Within ML-DFT (r2SCAN), the interface between Fe₃Hf and a-Al₂O₃ (remark: a learned potential made the glass) is found to have a W_sep (unrelaxed) of 2.92 J/m².
Within ML-DFT (r2SCAN), the interface between crystalline Ti₃Cd and a-SiO₂ (remark: a learned potential made the glass) is found to have a W_sep (unrelaxed) of 2.44 J/m².